# Predictions of a model fitted to DFT for known or invented materials (not calculations)

CrGa2AsO8 [Cmmm, orthorhombic]; ML-r2SCAN+U and HSE06; summed IR intensity ΣI_IR: 15525 km/mol
perovskite RhLaO3; ML-DFT-r2SCAN; summed IR intensity ΣI_IR: 3801 km/mol